Estimates from a network trained on simulations for possibly hypothetical materials (not calculations).

Compound; Symmetry; Case; Functional; Result
Mg2IrSn; #136; -; ML-r2SCAN+rVV10; bulk modulus 93 GPa
LiSi2B; #137; evaluated at temperature T = 300 K; ML-r2SCAN meta-GGA; monoisotopic lattice thermal conductivity 14.8 W/mK